Surrogate-model predictions

Crystal; Space group; System; Theory; Remark; Result
zircon, ZrSiO4; -; C_O-Sc_Zr complex; estimated HSE06; -; neutral complex dissociation energy 2.87 eV
zinc-blende SiC; -; S on Si's site next to interstitial H; estimated HSE06; shallow levels aren't counted; transition level above valence band (+1/0) 2.19 eV
monoclinic HfO2; P21/c; extra Ni atom between lattice sites directly beside one Cu atom in an interstitial position; ML-predicted HSE06; -; pair binding energy at total charge +2 0.06 eV
wurtzite ZnO; P63mc; nearest-neighbour pair of an interstitial K atom and N on the O sublattice; surrogate HSE06; shallow levels aren't counted; energy of the +4/+1 transition above the valence band top 0.09 eV
α-quartz SiO2; -; N_O-Be_i complex; ML-HSE06; -; binding energy (positive if they attract) (N_O(0) + Be_i(+2) → N_O–Be_i(+2)) 0.63 eV
rutile GeO2; -; germanium vacancy beside bromine at an oxygen site; estimated HSE06; -; pair binding energy at total charge 0 3.45 eV
wurtzite GaN; P63mc; single Ga vacancy as a nearest neighbour of the I-on-N substitution; ML-predicted HSE06; -; energy lowering upon pairing, I_N(+2) + v_Ga(-2) → I_N–v_Ga(0) 4.73 eV
zinc-blende InP; -; Zr_In-Be_i complex; surrogate HSE06; shallow levels aren't counted; ε(+3/+1) above the valence band maximum 0.87 eV
hafnon (HfSiO4); -; N_i interstitial beside K replacing a Hf atom; ML-HSE06; shallow levels aren't counted; -4/-5 thermodynamic level (from VBM) 5.81 eV
germanium; -; H_Ge-Si_Ge pair; estimated HSE06; -; binding energy, neutral complex from neutral partners -0.02 eV
β-Ga2O3; -; Zn_Ga substitution next to interstitial Co; surrogate HSE06; shallow levels aren't counted; thermodynamic +2/+1 level above the valence band 0.4 eV
diamond; -; nearest-neighbor pair of O at a C site and substitutional Br on the C sublattice; surrogate HSE06; -; neutral complex dissociation energy 5.53 eV
bixbyite Sc2O3; -; Ni interstitial beside Mo substituting for Sc; estimated HSE06; -; association energy for Mo_Sc(-2) + Ni_i(-1) → Mo_Sc–Ni_i(-3) 1.17 eV
β-Si3N4; P63/m; Sc_Si-Te_N complex; surrogate HSE06; shallow levels aren't counted; +1/0 charge-state transition energy above the VBM 1.28 eV
CaF2; Fm-3m; Sn migration by the interstitial mechanism, fluorite-type, charge +2; ML-predicted HSE06; -; migration barrier 1.81 eV
litharge-type SnO; -; interstitial Zr [+4]; estimated r2SCAN; -; rate-limiting migration barrier 1.37 eV